ML-estimated band gap E_g (CsPbBr0.7Cl2.3): 2.7 eV
One useful number: Ca3Ta2O8 has an ML-estimated band gap of 4.4 eV.